ML-r2SCAN meta-GGA predicts that the point defect V_{Ca}⁰ in CaPtGa₂O₅ (space group No. 10) (at the Ca-rich extreme) has a ΔE_f of 6.45 eV. ML-r2SCAN meta-GGA predicts that the point defect V_{O}⁰ in Ag₂Co₂O₇ (space group No. 227) (at the O-rich extreme) has a ΔE_f of 0.18 eV.